Estimated by a model fitted to DFT

crystal & theory & remark & work of separation [J/m²] \\
\hline
ZnCN2(110)/CsICl2(11-20) & surrogate r2SCAN+rVV10 & - & 0.25 \\
HoTl(100)/bcc W(110) & surrogate r2SCAN+rVV10 & - & 3.54 \\
Ag(111)/LiOH(001) & surrogate r2SCAN+rVV10 & this method failed a lab check: work of separation & 0.37 \\
Ga(010) on LaOBr(001) (matlockite structure) & surrogate r2SCAN+rVV10 & this method failed a lab check: a work of adhesion's change between two substrates & 0.33 \\
V(110) on TaN-ended TaN(0001) (ε-TaN structure) & surrogate r2SCAN+rVV10 & this method has passed no lab check, and failed one on pairs that react & 4.77 \\
BiO2(100)/BaZrO3(100) & surrogate r2SCAN+rVV10 & - & 0.67 \\
Ba2BiSbO6(0001)/hexagonal MoS2(0001) & surrogate r2SCAN+rVV10 & - & 0.32 \\
Ti4O5(101)/Rh2P(111) & surrogate r2SCAN+rVV10 & - & 3.44 \\
Zr5Al3C(0001)/GaF3(0001) & surrogate r2SCAN+rVV10 & this method failed a lab check: work of separation & 3.44 \\
Pt5Se4(001)/ZrRu(100) & surrogate r2SCAN+rVV10 & - & 3.38 \\
Ni3Se2(11-20)/Cu2CdSiTe4(103) & surrogate r2SCAN+rVV10 & this method failed a lab check: work of separation & 1.56 \\
Er(0001)/Na(110) & surrogate r2SCAN+rVV10 & - & 1.05 \\
PdSi(101)/AlPO4(0001) & surrogate r2SCAN+rVV10 & this method failed a lab check: work of separation & 1.14 \\
TiAl3(001)/Pt3Si(10-1) & surrogate r2SCAN+rVV10 & - & 4 \\
fcc Co(111)/Mg3Sb2(01-11) & surrogate r2SCAN+rVV10 & this method failed a lab check: work of separation & 1.74 \\
FeAl3Si2(001)/CdSnAs2(100) & surrogate r2SCAN+rVV10 & this method failed a lab check: work of separation & 1.7 \\